Within ML-RPBE, the (123) face of Ta5FeRu6 [Immm] is found to have an E_ads(O) from RPBE of -1.8 eV.